{"compound": "zinc zirconate", "space_group": "R-3, #148", "method": "ML-r2SCAN+rVV10", "ρ [g cm⁻³]": 5.9}
{"compound": "Be2Zn", "space_group": "P63/mmc, #194", "method": "ML-r²SCAN", "ρ [g cm⁻³]": 4.6}
{"compound": "CrIn4Ta5", "space_group": "P4/mmm, #123", "method": "ML-r²SCAN", "ρ [g cm⁻³]": 13}
{"compound": "Ba2Nb6Sn", "space_group": "C2/m, #12", "method": "ML-r²SCAN", "ρ [g cm⁻³]": 7.0}
{"compound": "CaGa11H11O7P", "space_group": "P-1, #2", "method": "ML-r2SCAN+rVV10", "ρ [g cm⁻³]": 3.6}
{"compound": "NaBaCaF5", "space_group": "P212121", "method": "ML-r²SCAN", "ρ [g cm⁻³]": 4.0}
{"compound": "Sc2CuMo2", "space_group": "C2/m", "method": "ML-r²SCAN", "ρ [g cm⁻³]": 6.6}
{"compound": "Ba3Cd3S5", "space_group": "P-1, #2", "method": "ML-r²SCAN", "ρ [g cm⁻³]": 4.8}
{"compound": "TaNbRe2Pt12", "space_group": "P6/mmm", "method": "ML-r²SCAN", "ρ [g cm⁻³]": 19}
{"compound": "GeIr3Sc4", "space_group": "P4/mmm, #123", "method": "ML-r²SCAN", "ρ [g cm⁻³]": 10}
{"compound": "Cl4InMoSSr", "space_group": "F-43m, #216", "method": "ML-r²SCAN", "ρ [g cm⁻³]": 3.4}
{"compound": "B2S12W3", "space_group": "P-3, #147", "method": "ML-r²SCAN", "ρ [g cm⁻³]": 4.1}
{"compound": "CuFe2O", "space_group": "I4/mmm, #139", "method": "ML-r²SCAN", "ρ [g cm⁻³]": 7.0}
{"compound": "BaPtSn2Ge", "space_group": "I4mm", "method": "ML-r²SCAN", "ρ [g cm⁻³]": 8.5}
{"compound": "SrCaYInTe4", "space_group": "P2/m", "method": "ML-r²SCAN", "ρ [g cm⁻³]": 5.1}
{"compound": "LiCrLa2O4(OH)2", "space_group": "C2/c", "method": "ML-r2SCAN+U", "ρ [g cm⁻³]": 5.5}